Estimates only: a machine-learned model predicted what each named method would give, and no value below is a calculation or measurement. Some random noise has been added.

Q: What is the ML-HSE06 binding energy of the added interstitial for F at an interstitial site attached to a dopant-vacancy complex of composition SeV in germanium (remark: all defects neutral)? A: about 1.5 eV.
The work of adhesion (energy per area to part the interface into relaxed surfaces, leaving the impurity where the energy is lower) for an overlayer of Au(111) on Ti-ended Ti2SC(0001) (211 MAX structure) with 4.8e14 atoms/cm² of Zr at the buried interface (remark: not checked against measurements), according to ML-r2SCAN, is 3.53 J/m².
[ML-HSE06] The neutral-state binding energy for the Co adatom immediately neighbouring an adsorbed Mn atom in monolayer WSe2 is about 3.22 eV.
In the ML-r2SCAN+rVV10 description of SiO2(001) (α-cristobalite structure) coated with Tl(0001), with N at 2.5 atoms per nm² at the boundary (remark: this method failed a lab check: a work of adhesion's change between two substrates), the impurity-modified work of separation is 1.9 J/m².
With exchange and correlation described by ML-HSE06, the attachment energy (one extra neutral interstitial joining a neutral cluster, positive if bound) for H at an interstitial site held at a cluster of three Te substituted next to a vacancy in Si (Fd-3m) is 2.4 eV.
This section concerns the nearest-neighbour configuration of Y at a site normally held by Si and an interstitial B atom in silicon, whose defect binding energy (pair and separate parts all uncharged, positive means bound) in ML-HSE06 is 3.9 eV.
Entry for the TiN(001)-on-molybdenum disilicide-type WSi2(001) interface carrying a sheet density of 2.4e14 N atoms per cm² (remark: not checked against measurements): ML-r2SCAN relaxed adhesion energy (work per area to split the interface, minimized over which surface keeps the impurity) = about 1.3 J/m².
The predicted work of separation (relaxed, with the impurity staying on whichever surface gives the lower energy) for FeB-type TiSi(110) coated with Rh(111), with an amount of Ti equivalent to 0.59 ML at the boundary (remark: this method has passed no lab check, and failed one on pairs that react), using ML-r2SCAN+rVV10, is 3.4 J/m2.
The ML-HSE06 result for the neutral-pair binding energy of N on the O sublattice adjacent to substitutional N on the O site in SnO is about 0.1 eV.
